Neural-network predictions for known or invented materials (not simulated directly)

## Ta2V3Ir (P63/mmc), (10-10) surface
ML-r2SCAN results
electron work function: 4.32 eV

## Sc7GaS5 (Cmcm, no. 63), (131) surface
ML-RPBE results
RPBE adsorption energy of OOH: 1.54 eV

## junction between LaLu0.5Al0.5O3 and BiAlO3 on a (001) PbHf0.25Ti0.75O3 substrate
an ML model of a dielectric-dependent hybrid with spin–orbit coupling results
remark: this method failed a lab check
valence band lineup (LaAl0.5Lu0.5O3 measured from BiAlO3): -0.37 eV

## BaZnSnS4 (Fdd2), Ti on Sn's site
ML-r2SCAN+rVV10 with HSE06 band edges results
remark: further charges may be stable
donor level (+1/0) above Ev: 0.21 eV

## InAs0.4375P0.5625/In0.75Al0.25P on GaSb(001)
ML-HSE06 with spin–orbit coupling results
remark: this method failed a lab check
valence band lineup (InAs0.4375P0.5625 measured from In0.75Al0.25P): 0.13 eV

## C12H8N6O2S2 (P-1)
ML-r2SCAN+rVV10 results
electron effective mass m*: 4.5 mₑ

## Sn(100)/ThO2(111) (fluorite structure) interface
ML-r2SCAN+rVV10 results
remark: this method failed a lab check
reversible work per unit area to separate the interface into two free surfaces: 0.55 J/m^2

## P4/mmm FePd(001) on I41/amd Mg2NF(001)
ML-r2SCAN+rVV10 results
remark: this method failed a lab check
work per unit area to separate the interface into two free surfaces: 1.48 J/m^2

## Ca2HfS4 (C2/m)
ML-HSE06 with spin-orbit coupling where it matters, averaged at 300 K, over all directions results
HSE06 mean hole effective mass mh*: 0.79 mₑ

## FeOF2 (C2/m, no. 12)
ML-r2SCAN+U+rVV10 results
modulus of rigidity (G): 15.0 GPa

## Cs2NdScTe4 (Pmma, no. 51), Sc vacancy diffusion, ion charge: 1, path: the easiest
ML-HSE06 on a learned potential's paths results
migration energy: 1.42 eV

## LiSmGeO4 (Pbcn), (001) surface
ML-r2SCAN results
remark: 4f levels left out
ionization energy: 6.61 eV

## AgMn2InS4 (I-42m, no. 121)
ML-r2SCAN+rVV10 results
K0: 64 GPa

## Ca9Ta5Nb6N19 (Pmmm, no. 47)
ML-r2SCAN results
modulus of rigidity (G): 138 GPa

## MnRe2Al (Fm-3m, no. 225), (110) surface
ML-r2SCAN results
electron work function: 4.83 eV

## LaGd2CuO6 (Pmc21, no. 26), (110) surface, from the bulk band edges
ML-HSE06 results
ionization energy: 6.08 eV

## LiNb4Ag2Pb4S13 (P3m1, no. 156), (10-11) surface
ML-r2SCAN+rVV10 results
surface energy: 0.63 J/m^2

## cubic SrS(100)/enargite-type Cu3PSe4(010), coincidence cell 2
ML-r2SCAN+rVV10 with HSE06 band edges results
valence band lineup (SrS measured from Cu3PSe4): -0.64 eV

## KPuO2 (R-3m)
ML-r2SCAN+U+rVV10 results
electron effective mass m*: 4.5 mₑ

## TeSeO5 (P-1, no. 2)
ML-HSE06 results
ε_inf: 3.95

## Ba5N2(AsN3)(AsN4) (P21, no. 4), (001) surface
ML-r2SCAN results
ionization energy: 2.07 eV

## Ca4LaTe5 (I4/m, no. 87), (001) surface
an ML model of the study of adsorption in HSE06 (starting from r2SCAN+rVV10's structures) results
HSE06 adsorption energy of H: 0.17 eV

## VAl2 (P6/mmm, no. 191), diffusion of interstitial Al, path: the easiest
ML-r2SCAN on a learned potential's paths results
migration energy: 0.32 eV

## Ga8SiO14 (Pmc21, no. 26)
ML-r2SCAN results
ε_inf: 3.19